1. β-Al<sub>0.5</sub>Ga<sub>1.5</sub>O<sub>3</sub>/β-Al<sub>0.25</sub>In<sub>0.25</sub>Ga<sub>1.5</sub>O<sub>3</sub> heterojunction on β-Al<sub>1.5</sub>Ga<sub>0.5</sub>O<sub>3</sub>(010): an ML model of a dielectric-dependent hybrid + spin-orbit coupling (remark: this method failed a lab check) electron barrier from the first layer into the second -0.59 eV
2. cubic VTc (111)/GdTaO<sub>4</sub> (010) (C2/c) stack: ML-r2SCAN+rVV10 with HSE06 band edges (remark: this method failed a lab check; 4f levels left out) electron barrier 0.98 eV
3. Ag (Fm-3m), dilute Ti solute: ML-r2SCAN heat of solution from its element 0.60 eV
4. Zr<sub>4</sub>Be<sub>2</sub>Zn<sub>2</sub>N<sub>3</sub> (C2/c): ML-r2SCAN formation energy -1.17 eV/atom
5. NbNi<sub>2</sub>B (P2<sub>1</sub>/c), neutral B vacancy, B-rich conditions: ML-r2SCAN formation energy 1.84 eV
6. melt-quenched amorphous Al<sub>11</sub>As<sub>18</sub>Se<sub>71</sub>: ML-HSE06 (remark: a learned potential made the glass) predicted gap without tail states 2.10 eV
7. ZnGa4PtAu (P21): ML-r2SCAN predicted band gap 0.00 eV
8. Y2MoO6 (I-42m): ML-GW (G0W0@r2SCAN) predicted band gap 5.52 eV